Cu₅Ag₄RhS₃ (space group Cm) was studied in ML-r²SCAN, where its minimum Drude plasma frequency over polarization directions equals 1.4 eV.
Within ML-r²SCAN, Sr₂AgGa₃ (space group Pmm2) is found to have a minimum Drude plasma frequency over polarization directions of 3.3 eV.
Within ML-r²SCAN, Ca₂Pd₂Ga (space group P6₃22) is found to have a minimum Drude plasma frequency over polarization directions of 2.2 eV.
HfAl5 (space group Cmmm) was studied in ML-r²SCAN, where its minimum Drude plasma frequency over polarization directions equals 5.2 eV.